Rough figures, taken from calculations and perturbed at random.

In the approximate HSE description of the In0.25Ga0.75N/GaN(0001) heterostructure with an interfacial N atom replaced by C (at a coverage of 2.85 × 10¹⁴ atoms cm⁻²), the interfacial segregation energy relative to bulk In0.25Ga0.75N is about -0.04 eV.
Q: What is the approximate r²SCAN interfacial segregation energy relative to bulk In0.5Al0.5As for N in place of As or P at the interface of In0.5Al0.5As on InP(001) (0.72×10¹⁴ per cm²)? A: about 0.2 eV.
For Ga- or In-site Ge at the In0.5Ga0.5P-on-GaAs(001) interface (at a coverage of 1.56 × 10¹⁴ atoms cm⁻²), we find the approximate r²SCAN interfacial segregation energy relative to bulk GaAs to be -0.04 eV.
For reference, the approximate HSE interfacial segregation energy relative to bulk GaAs for the AlAs/GaAs(001) heterostructure with an interfacial As atom replaced by C (at a coverage of 1.56 × 10¹⁴ atoms cm⁻²) is about -0.49 eV.
